Learned estimates of DFT results for possibly hypothetical materials.

ML-r²SCAN+rVV10 with HSE06 band edges predicts that monolayer PtTe2 on ZrSiTe (remark: this method failed a lab check) has an n-type SBH of 0.95 eV. ML-r²SCAN+rVV10 predicts that Fm-3m AgCl(111) grown on P21/c Ag2SiS3(001) (remark: this method failed a lab check) has a work of separation of 0.72 J/m^2. ML-DFT-r2SCAN gives a-SiO2/(P,Mg)Ox/a-HfO2 (P:Mg = 75:25 in the interlayer) (remark: a learned potential made the glass; this method failed a lab check; the HfO2 is largely crystalline) a threshold voltage shift ΔVth of -0.414 V. ML-r²SCAN+U predicts that a neutral tungsten monovacancy in orthorhombic TePbWO6 (No. 35) (W-rich growth conditions) has an E_form of 11.86 eV. ML-r²SCAN with HSE06's shift gives melt-quenched amorphous germanium-antimony-tellurium-sulfur (17 at.% Ge, 32 at.% Sb, 40 at.% Te and 11 at.% S) (remark: a learned potential made the glass; this method failed a lab check) an estimated Tauc bandgap Eg of 0.57 eV. ML-r²SCAN+rVV10 gives P42/mnm GeO2(100) grown on Fm-3m TaN(100) (remark: this method failed a lab check) a work of separation of 2.62 J/m^2. ML-DFT-r2SCAN gives tetragonal Zr5Ti8GeBi3P2 (No. 99) a plasma energy of 2.44 eV. ML-DFT-HSE06 predicts that tetragonal BaY2OsRuPt (No. 139) has an estimated bandgap energy of 0.00 eV.